Surrogate-model predictions

surrogate r²SCAN+rVV10 predicts that tetragonal InGaSb2(112) [zincblende (110)] covered by monoclinic CuAl(11-2) (remark: this method failed a lab check: work of separation) has a separation work of 1.27 J/m². surrogate r²SCAN+rVV10 predicts that TiN(001) in contact with V-terminated cubic perovskite-structured SrVO3(001) (remark: this method has passed no lab check, and failed one on pairs that react) has an ideal work of separation (W_sep) of 1.63 J/m². surrogate r²SCAN+rVV10 gives cubic YPd3(110) covered by cubic VN(100) a separation work of 2.26 J/m². surrogate r²SCAN+rVV10 gives orthorhombic MgTi2O5(023) covered by hexagonal V2AlC(0001) (remark: this method failed a lab check: work of separation) a separation work of 2.46 J/m². surrogate r²SCAN+rVV10 predicts that rhombohedral ZnTiO3(10-14) covered by rhombohedral InBO3(10-14) has a separation work of 1.48 J/m². surrogate r²SCAN+rVV10 predicts that Pm-3m ScAl3(110) on R-3m Bi4Se3(0001) has a separation work of 1.2 J/m². surrogate r²SCAN+rVV10 predicts that trigonal HfTe2(0001) covered by C49 ZrSi2(001) has a separation work of 0.59 J/m². surrogate r²SCAN+rVV10 predicts that Fm-3m Fe3Si(110) on I-42d AgInS2(110) (remark: this method failed a lab check: work of separation) has a separation work of 2.14 J/m². surrogate r²SCAN+rVV10 gives trigonal Te(10-10) covered by monoclinic Ir4Si5(001) (remark: this method failed a lab check: work of separation) a separation work of 1.41 J/m². surrogate r²SCAN+rVV10 gives cubic YSe(100) covered by fcc Au(110) a separation work of 2.01 J/m². surrogate r²SCAN+rVV10 gives cubic Ba3SnO(110) covered by L21 Co2FeAl(110) a separation work of 1.16 J/m². surrogate r²SCAN+rVV10 predicts that Ni(111) in contact with B-terminated CuAl2-structured W2B(001) (remark: this method has passed no lab check, and failed one on pairs that react) has an ideal work of separation (W_sep) of 4.66 J/m². surrogate r²SCAN+rVV10 gives cubic Li3Sb(111) covered by cubic FeCo(110) (remark: this method failed a lab check: work of separation) a separation work of 1.26 J/m². surrogate r²SCAN+rVV10 gives rhombohedral Ga2O3(10-11) covered by trigonal Ti3O(10-10) (remark: this method failed a lab check: work of separation) a separation work of 3.47 J/m². surrogate r²SCAN+rVV10 predicts that rock-salt PaN(100) covered by pyrite-type CuS2(110) has a separation work of 2.93 J/m². surrogate r²SCAN+rVV10 gives P42/mnm RuO2(110) on Pm-3n Nb3Ge(100) a separation work of 4.55 J/m². surrogate r²SCAN+rVV10 gives I-42m Ag2ZnSnS4(001) on I4/mmm Na2HgO2(001) a separation work of 0.54 J/m². surrogate r²SCAN+rVV10 predicts that Pm-3n Mo3Si(100) on Pm-3m LaAlO3(100) (remark: this method failed a lab check: work of separation) has a separation work of 1.69 J/m². surrogate r²SCAN+rVV10 gives orthorhombic BaAg2(011) covered by hexagonal MoC(11-20) a separation work of 1.67 J/m². surrogate r²SCAN+rVV10 gives orthorhombic Pd3Te2(010) covered by hexagonal Nb4AlC3(0001) a separation work of 3.32 J/m². surrogate r²SCAN+rVV10 predicts that Pm-3m Pd3Sn(100) on C2/c ZrMo2O8(001) (remark: this method failed a lab check: work of separation) has a separation work of 0.95 J/m². surrogate r²SCAN+rVV10 gives cubic K2PtCl6(100) covered by half-Heusler YPtSb(110) a separation work of 0.99 J/m². surrogate r²SCAN+rVV10 predicts that trigonal SrMg2Sb2(0001) covered by fcc Pt(100) (remark: this method failed a lab check: work of separation) has a separation work of 2.87 J/m². surrogate r²SCAN+rVV10 predicts that monoclinic Pd7Se2(10-1) covered by cubic YbHg(110) has a separation work of 2.87 J/m².